# Approximate values from a learned model for known or invented materials

With ML-r²SCAN, we obtain for a-SiO2/BeO_x/a-HfO2 (10.9×10¹⁴ Be atoms/cm² in the interlayer) (remark: a learned potential made the glass; this method failed a lab check; the HfO2 is largely crystalline) a Vth change of 0.05 V.